Estimates from a network trained on simulations for materials that may not exist (not first-principles results).

Calculations on a crystalline Ni3Ti gate on Al2O3 with ML-r2SCAN (remark: a learned potential made the glass) yield an unrelaxed W_sep of 2.98 J/m². Calculations on Rb2VI4Br2 (P-1) with ML-r²SCAN+U+rVV10 yield an electron effective mass m* of 2.21 m₀. With ML-r2SCAN, we obtain for PtCuZn2 (P4/mmm) an ωp of 7.71 eV. With ML-r²SCAN+rVV10, we obtain for orthorhombic LiC(101) deposited on cubic TiC(100) (remark: this method failed a lab check) a work of separation W_sep of 1.05 J/m². With ML-r2SCAN, we obtain for non-crystalline Y2O3–Ta2O5–Al2O3–SiO2 (37.7 mol% Y2O3, 27.4 mol% Ta2O5, 23.6 mol% Al2O3, 11.3 mol% SiO2) (remark: a learned potential made the glass) a formation energy per atom of -3.32 eV atom⁻¹. With ML-r²SCAN+rVV10, we obtain for TiSe7Br10Cl7 (P2_1/c) a modulus of elasticity in shear of 5.6 GPa. Calculations on amorphous As9Ge5Sb7Te79 with an ML model of a learned potential yield a density of 5.73 g cm⁻³. With ML-r²SCAN+rVV10, we obtain for F-43m GaAs(110) on Fddd TiGe2(010) (remark: this method failed a lab check) a work of separation W_sep of 1.40 J/m². Calculations on the junction between MgS and In0.3125Al0.5625Ga0.125As0.3125P0.6875, strained to GaAs (110) with ML-HSE06 + spin-orbit coupling (remark: this method failed a lab check) yield a valence band offset Ev(MgS) − Ev(In0.3125Al0.5625Ga0.125As0.3125P0.6875) of -2.17 eV. Calculations on non-crystalline Si19As14S67 (at.%) with ML-r²SCAN+D3 (remark: a learned potential made the glass) yield a predicted band gap excluding tail states of 2.63 eV. With ML-HSE06 on a learned potential's paths, we obtain for V_Cd migration in Mn5Cd4W6S10O24 (P-1) (ion charge: 2, path: the easiest) a migration energy of 1.19 eV. Calculations on a La3Ti gate on HfSiO4, with 7 O/nm² at the interface with ML-r2SCAN (remark: a learned potential made the glass; this method failed a lab check) yield an effective work function of the metal on the dielectric of 3.61 eV.